Neural-network predictions for possibly hypothetical materials (not first-principles results).

[ML-r²SCAN+rVV10] emplectite BiCuS₂(001) on top of orthorhombic GeSe(100) (remark: this method failed a lab check): work of separation per unit area = 0.38 J/m^2
[ML-r²SCAN with HSE06 band edges] AlGaN₂(101̄0)–Pt₇Cu interface (remark: this method failed a lab check): electron Schottky barrier = 2.29 eV
[ML-DFT (r2SCAN)] Gd₆RhO₁₂ (R3̄), Gd/Rh site exchange, charge: 0: defect formation energy E_form of a closely spaced antisite pair = 1.96 eV
[ML-DFT (r2SCAN)] Sr₃H₁₆C₁₇O₁₀ (R3c): optical dielectric constant calculated with r2SCAN = 2.70
[ML-r²SCAN with HSE06's shift] amorphous magnesium yttrium aluminum lanthanum oxynitride (Y/(Mg+Y+Al+La) = 0.33, Al/(Mg+Y+Al+La) = 0.19, La/(Mg+Y+Al+La) = 0.03, N/(N+O) = 0.34) (remark: a learned potential made the glass; this method failed a lab check): predicted Tauc bandgap E_g = 3.49 eV
[ML-DFT (r2SCAN)] Ca3CdB2N4F2 (Pnma): E_f = -1.90 eV per atom
[ML-DFT (r2SCAN)] ZrPd₅Zn₄ (Pnnm): modulus of elasticity in shear = 49 GPa
[ML-r²SCAN+rVV10 with HSE06 band edges] monoclinic HfZrO₄(102̄) [ferroelectric hafnia (210)]/cubic PbTe(100) junction: valence band offset of HfZrO₄ with respect to PbTe = -3.05 eV
[ML-DFT (r2SCAN)] Ag₃P (silver phosphide) (C2/m): room-temperature resistivity = 33.6 micro-ohm cm
[ML-DFT (r2SCAN)] BaTaZn₂Ge₂ (P3̄m1): E_f = -0.30 eV per atom
[ML-r²SCAN+rVV10] rhombohedral RbLuS₂(0001) on top of cubic La₂Hf₂O₇(110) (remark: this method failed a lab check): work of separation per unit area = 0.60 J/m^2
[ML-DFT (r2SCAN)] Al (aluminum), isolated Ti solute atom: solution enthalpy referenced to the pure solute element = -1.15 eV
[ML-hybrid DFT (HSE06)] SrMgNiF₇ (P1̄): predicted band gap E_g = 3.11 eV
[ML-hybrid DFT (HSE06)] PbSi₃O₈ (Immm), Si interstitial (remark: further charges may be stable): donor level (+/0) above E_v = 2.65 eV
[ML-r²SCAN+rVV10] ordered Ga₀.₅Al₀.₅Sb (P4̄m2), (112) face, from the bulk band edges: valence band maximum below the vacuum level = 4.86 eV
[ML-DFT (r2SCAN)] ZrTa₂C (I4/mmm): predicted band gap E_g = 0.00 eV
[ML-r²SCAN+rVV10] Ru3ScTi4Cr2Ni3Ge5 (C2): modulus of elasticity in shear = 91 GPa
[ML-r²SCAN+rVV10 with HSE06 band edges] ML WSi₂N₄/Ru(101̄1) interface (remark: this method failed a lab check): electron Schottky barrier = 0.61 eV
[ML-DFT (r2SCAN)] Ca4Mn3Al3CoPt (P63/mmc): E_f = -0.36 eV per atom
[ML-DFT (PBEsol)] Sb₃S₂ (R3̄m): E_f = -0.12 eV per atom
[ML-HSE06 with spin–orbit coupling] InAs/GaAsSb (87.5% Sb) heterojunction, strained to GaAs (001) (remark: this method failed a lab check): valence band offset of InAs with respect to GaAs₀.₁₂₅Sb₀.₈₇₅ = -0.66 eV
[ML-DFT (r2SCAN)] Cs16NiTePd7S7 (P-1), temperature: 300: isotropic average of the lattice thermal conductivity tensor at room temperature without isotopic disorder (phonon Boltzmann equation, r2SCAN meta-GGA) = 0.321 W/mK
[ML-DFT (r2SCAN)] K₂CoTe₃O₁₂ (R3̄m): bulk elastic modulus = 107 GPa
[ML-r²SCAN and HSE06] Na₄Sb₃OsF₂₄ (P1): high-frequency dielectric constant = 2.02